| formula | method | remark | electron barrier from the first layer into the second [eV] |
|---|---|---|---|
| Al$_{0.1875}$Ga$_{0.8125}$As–In$_{0.5}$Al$_{0.5}$P heterointerface on GaAs(001) | ML-HSE06 + SOC | this method failed a lab check | 0.0 |
| Hg$_{0.125}$Cd$_{0.875}$Te–In$_{0.4375}$Al$_{0.5625}$Sb heterointerface on MgTe(110) | ML-HSE06 + SOC | this method failed a lab check | 0.2 |